Q: What does ML-r2SCANh, of the electrons alone, at long wavelengths give for O22 Sn4 Sr4 Ti5 (P4₂/m, no. 84)?
A: The optical refractive index is 2.09.

Task: estimate the ML-DFT-HSE06 result for Sr3Ga3TaGe2O14 (P321).
Answer: optical refractive index 1.80

Task: estimate the ML-r2SCAN+U, of the electrons alone, at long wavelengths result for orthorhombic Al₂Mo₃O₁₂.
Answer: optical refractive index 1.74

Task: estimate the ML-HSE06, on the structure from r2SCAN+U, of the electrons alone, at long wavelengths result for Ba2CrVO6 (Fm-3m).
Answer: optical refractive index 2.49

Task: estimate the ML-DFT-HSE06 result for Co1 F6 Ni1 Zn1 (Amm2, no. 38).
Answer: optical refractive index 1.541

Q: What does ML-r2SCAN and r2SCAN+rVV10 give for Ag2 Cu1 K1 Mg2 Si2 Te8 (P1̄, no. 2)?
A: The optical refractive index is 2.67.

Task: estimate the ML-DFT-r2SCAN result for La2 Mg1 S4 (Pnma, no. 62).
Answer: optical refractive index 2.20

Task: estimate the ML-DFT-r2SCAN result for Al1 O4 V1 (Cc, no. 9).
Answer: optical refractive index 1.629

Task: estimate the ML-DFT-HSE06 result for O3 Si1 Zn1 (R3̄, no. 148).
Answer: optical refractive index 1.84

Task: estimate the ML-r2SCAN and r2SCAN+rVV10 result for Cs4 Np1 S8 Y3 (R3̄m, no. 166).
Answer: optical refractive index 2.25

Q: What does ML-r2SCAN, of the electrons alone, at long wavelengths give for Ba1 O3 S1 (R3m, no. 160)?
A: The optical refractive index is 1.73.

Q: What does ML-DFT-HSE06 give for As1 Fe4 Li6 O12 P1 (C2/m, no. 12)?
A: The optical refractive index is 1.92.

Task: estimate the ML-DFT-HSE06 result for Br2 Cl4 Rb2 W1 (P1, no. 1).
Answer: optical refractive index 1.79

Q: What does ML-DFT-HSE06 give for SrYAl3S7 (Cmm2)?
A: The optical refractive index is 2.13.

Q: What does ML-DFT-r2SCAN give for CaSiO3 (R-3)?
A: The optical refractive index is 1.77.

Q: What does ML-r2SCAN and r2SCAN+rVV10 give for MgCa2As2 (P-3m1)?
A: The optical refractive index is 2.76.

Q: What does ML-r2SCAN and r2SCAN+rVV10 give for NaBi2O3F (P21/m)?
A: The optical refractive index is 2.10.

Task: estimate the ML-DFT-r2SCAN result for C2N2Se (P-3m1).
Answer: optical refractive index 1.87

Q: What does ML-DFT-r2SCAN give for wurtzite-derived Mg₂PN₃?
A: The optical refractive index is 2.03.

Q: What does ML-DFT-HSE06 give for Br2 Ca3 O4 Pt2 (I4/mmm, no. 139)?
A: The optical refractive index is 2.13.

Task: estimate the ML-DFT-r2SCAN result for Al1 Na1 O2 (Cmcm, no. 63).
Answer: optical refractive index 1.586

Q: What does ML-DFT-r2SCAN give for Ba1 Li1 N1 (P6₃/mmc, no. 194)?
A: The optical refractive index is 2.65.

Q: What does ML-DFT-HSE06 give for F6 Si1 Zr1 (R3̄m, no. 166)?
A: The optical refractive index is 1.482.

Task: estimate the ML-DFT-HSE06 result for B1 Ge1 Na1 O4 (I4̄, no. 82).
Answer: optical refractive index 1.618